A fitted model's guesses for known or invented materials (not first-principles results)

* Ba6TeSe5 (C2/m, No. 12): ML-HSE06 electronic permittivity 4.78
* YMg3AsP2 (P63mc, No. 186): ML-r2SCAN and r2SCAN+rVV10 electronic permittivity 8.4
* Al8Bi2As5P5 (Cmcm, No. 63): ML-HSE06 electronic permittivity 9.8
* RbSr2Nb3O10 (P4/mmm, No. 123): ML-r2SCAN electronic permittivity by r2SCAN 4.27